Estimates from a network trained on simulations for known or invented materials (not simulated directly)

[ML-r2SCAN] film of largely disordered Hf3Ca on ZrO2 (remark: a learned potential made the glass; this method failed a lab check): WF_eff = 3.50 eV
[ML-r2SCAN] a-SiO2/(B,Mg)O_x/a-HfO2 (B:Mg = 50:50 in the interlayer) (remark: a learned potential made the glass; this method failed a lab check; the HfO2 is largely crystalline): ΔVt = -0.281 V
[ML-HSE06] ScBi2O4F (P4/mmm): estimated E_g = 2.43 eV
[ML-HSE06 + spin-orbit coupling] In0.4375Ga0.5625Sb/In0.25Ga0.75As on In0.25Al0.75As(001) (remark: this method failed a lab check): conduction band offset (In0.25Ga0.75As relative to In0.4375Ga0.5625Sb) = -0.35 eV
[ML-r2SCAN+U] Ba2AcPuO6 (P21/c): ΔE_f = -3.32 eV/atom
[ML-r2SCAN with HSE06 band edges] HfPt3 on ZnO(0001) (remark: this method failed a lab check): Schottky barrier height for electrons = -0.52 eV
[ML-r2SCAN+rVV10 with HSE06 band edges] GaSe (0001) [P63/mmc]/Cu2CdSiS4 (110) [Pmn21] interface: valence band offset (GaSe relative to Cu2CdSiS4) = -0.05 eV
[ML-r2SCAN] (11-3) CuAu3Te4 surface (C2/m): specific surface energy = 0.21 J/m²
[ML-r2SCAN+rVV10 with HSE06 band edges] MgGeAs2 (110) [I-42d]/CuI (100) [F-43m] interface: valence band offset (MgGeAs2 relative to CuI) = -0.11 eV
[ML-r2SCAN+rVV10] ScGeO2(BO3) (P21/c): hole effective mass m_p* = 4.3 m_e
[ML-r2SCAN] film of Tl3Ni on HfO2 (remark: a learned potential made the glass; this method failed a lab check): WF_eff = 3.87 eV
[ML-r2SCAN] amorphous Si85Sc9Ta6 oxynitride with 37% N (remark: a learned potential made the glass): estimated electronic gap counting tail states = 2.82 eV
[ML-r2SCAN+rVV10 with HSE06 band edges] SrO (100) [Fm-3m]/SiC (111)B [F-43m] interface: valence band offset (SrO relative to SiC) = -2.04 eV
[ML-r2SCAN] NaPrO2 (P21/c): static dielectric constant κ = 16.6
[ML-r2SCAN with HSE06 band edges] Zn2OS (I-42d), aluminum dopant on a zinc site (remark: further charges may be stable): (+/0) donor level above the valence band = 2.54 eV
[ML-r2SCAN+rVV10] Nb (110) [Im-3m]/Ho2O3 (110) [Ia-3] (remark: this method failed a lab check): work of separation = 1.65 J/m²
[ML-r2SCAN+rVV10] C (carbon) (P63/mmc), dilute Cr solute: solution enthalpy referenced to the pure solute element = 5.00 eV
[ML-r2SCAN] Y16Ni7RhAu16 (C2/m): ħω_p = 2.79 eV
[ML-r2SCAN] (100) La5Fe3Al2 surface (I213): work function Φ = 2.66 eV
[ML-r2SCAN+rVV10] NiSi2 (111) [Fm-3m]/Co2Ge (100) [Pnma] (remark: this method failed a lab check): work of separation = 4.02 J/m²
[ML-r2SCAN] Al4Bi2Se6O3 (P-1): static dielectric constant κ = 17.6
[ML-r2SCAN] Se-Te-Fe glass (27 at.% Te and 19 at.% Fe, balance Se) (remark: a learned potential made the glass): static dielectric constant = 19.1
[ML-r2SCAN] Ti13Sn8N7 (R-3m), (0001) surface: E_ads(Cl) from r2SCAN = -0.23 eV
[ML-r2SCAN] Ru (ruthenium) (Fm-3m), dilute Ge solute: solution enthalpy referenced to the pure solute element = 0.02 eV